# Predictions of a model fitted to DFT for known or invented materials (not first-principles results)

ML-r2SCAN gives rhombohedral Al4Pt5Sb4 in R3m, No. 160 a rms Fermi velocity of 7.2 ×10⁵ m/s.
ML-r²SCAN+rVV10 predicts that Ta3PoI7 in P3m1 has a distance to the next conduction band of 0.8 eV.